Formula, Space group, Case, Functional, Remark, Result
TlKF5·H2O, "Cm, #8", -, ML-r2SCAN+rVV10, -, compression modulus 34.9 GPa
AgHgF3, Pm-3m, -, ML-r2SCAN meta-GGA, -, mh 3.09 m_e
P63/mmc Tm(10-11) on Cmc21 Ag2GeS3(100), -, -, ML-r2SCAN+rVV10, this method failed a lab check, work of separation 3.73 J m⁻²
amorphous Ge45Sb10Te45, -, -, ML-r2SCAN meta-GGA, a learned potential made the glass, total dielectric constant (electronic + ionic) 33.6
SnS2, "P42/nmc, #137", Vac(Sn), ML-r2SCAN+rVV10 with HSE06 band edges, further charges may be stable, (0/1-) acceptor level above the valence band 1.28 eV
ScRe2 on c-BN(110), -, -, ML-r2SCAN with HSE06 band edges, this method failed a lab check, n-SBH 2.90 eV
RaLa3Sb3O13, "C2/c, #15", -, ML-GGA-PBEsol, -, compression modulus 111 GPa
K3LiPb4Se6, "P21/c, #14", -, ML-r2SCAN+rVV10, -, static dielectric constant 33.7
Rb2Mo3O10, "C2/c, #15", -, ML-r2SCAN meta-GGA, without LO-TO splitting, maximum zone-center phonon frequency (no LO-TO splitting) 976 cm⁻¹
"a-Sr–Ta–Si–O–N (18.2 at.% Sr, 12.7 at.% Ta, 8.7 at.% Si, 46.5 at.% O and 13.9 at.% N)", -, -, ML-r2SCAN meta-GGA, a learned potential made the glass, energy of formation (E_form) -2.67 eV atom⁻¹
interface between W(110) and BaO(001) (rock salt type), -, -, ML-r2SCAN+rVV10 with HSE06 band edges, -, n-SBH 0.45 eV
ZrAlSi2, "Cmcm, #63", -, "ML-r2SCAN, quasi-harmonic to first order", -, mean linear thermal expansion coefficient at room temperature from r2SCAN 9.9 10⁻⁶/K
interface between V(110) and Ga2O3(11−20) (corundum structure), -, -, ML-r2SCAN+rVV10 with HSE06 band edges, -, n-SBH 0.20 eV
Ba2ZnBiP, "P21/m, #11", "(1 0 0) face, from the bulk band edges", ML-r2SCAN+rVV10, -, ionisation energy 2.82 eV
KAl4Cu3W8O32, "P-1, #2", -, ML-HSE06 hybrid DFT, -, enthalpy of formation -2.20 eV atom⁻¹
orthorhombic In4Te3(100)/cubic BN(110) interface, -, -, ML-r2SCAN+rVV10 with HSE06 band edges, -, VBO (In4Te3 − BN) 2.92 eV
LaY3Al20Zn8, R3m, -, ML-r2SCAN meta-GGA, -, enthalpy of formation -0.26 eV atom⁻¹
"a-Hf–Sc–Ga–O–N (15.8 at.% Hf, 14.5 at.% Sc, 12.4 at.% Ga, 28.7 at.% O and 28.7 at.% N)", -, -, ML-r2SCAN+rVV10, a learned potential made the glass, formation energy relative to the pure elements -2.34 eV atom⁻¹
R-3m RbNdS2(10-14) on I4/mmm Ca4Sb2O(001), -, -, ML-r2SCAN+rVV10, this method failed a lab check, work of separation 0.70 J m⁻²
Zr4Zn4Pd3Au, "C2/m, #12", (1 0 0) face, ML-r2SCAN meta-GGA, -, work function φ 4.08 eV
a-GaGeTeS (atomic ratio Ga:Ge:Te:S = 13:19:56:12), -, -, ML-r2SCAN+rVV10, a learned potential made the glass, modulus of elasticity in tension 24.1 GPa
Ba2ZnO2Br2, Cmce, -, ML-r2SCAN meta-GGA, -, enthalpy of formation -2.38 eV atom⁻¹
BiSbTe3, "R3m, #160", "Sb(i), at the allowed chemical potentials that minimize its formation energy", ML-r2SCAN+rVV10 with HSE06 band edges, further charges may be stable, ΔHf (EF = E_VBM + Eg/2) 1.53 eV
a-Ti26.9W2.9Hf2.6O67.6, -, -, ML-r2SCAN+rVV10, a learned potential made the glass, formation energy relative to the pure elements -3.22 eV atom⁻¹